ML estimates for known or invented materials.

monoclinic Al$_{2}$O$_{3}$(100)/Ta$_{2}$B(101)
functional: ML-r2SCAN+rVV10
remark: this method failed a lab check
work of separation: 1.46 J/m^2

Pt(111)/YGe(010)
functional: ML-r2SCAN+rVV10
remark: this method failed a lab check
work of separation: 3.98 J/m^2

Ti(0001)/WSe$_{2}$(0001)
functional: ML-r2SCAN+rVV10
remark: this method failed a lab check
work of separation: 1.52 J/m^2

Mg(0001)/ilmenite-type CaSnO$_{3}$(0001)
functional: ML-r2SCAN+rVV10
remark: this method failed a lab check
work of separation: 0.69 J/m^2

Fm-3m YSb(100) on P-4m2 InGaP2(112) [zincblende (110)]
functional: ML-r2SCAN+rVV10
remark: this method failed a lab check
work of separation: 0.64 J/m^2

Ta$_{3}$N$_{5}$(110)/PtSe(100) (Fm$\bar{3}$m)
functional: ML-r2SCAN+rVV10
remark: this method failed a lab check
work of separation: 1.06 J/m^2

tetragonal HfO$_{2}$(101)/SnF$_{2}$(111) (Fm$\bar{3}$m)
functional: ML-r2SCAN+rVV10
remark: this method failed a lab check
work of separation: 1.02 J/m^2

Fe(111)/BaS$_{3}$(100)
functional: ML-r2SCAN+rVV10
remark: this method failed a lab check
work of separation: 2.96 J/m^2

ZrSi$_{2}$(021)/LaGaO$_{3}$(100)
functional: ML-r2SCAN+rVV10
remark: this method failed a lab check
work of separation: 1.50 J/m^2

Pt(110)/RbErS$_{2}$(10$\bar{1}$4)
functional: ML-r2SCAN+rVV10
remark: this method failed a lab check
work of separation: 1.86 J/m^2

Pm-3m RbCaF3(100) on Fd-3m Si(111)
functional: ML-r2SCAN+rVV10
remark: this method failed a lab check
work of separation: 0.83 J/m^2

ZrS$_{2}$(0001)/HfGeO$_{4}$(101) (I4$_{1}$/amd)
functional: ML-r2SCAN+rVV10
remark: this method failed a lab check
work of separation: 0.45 J/m^2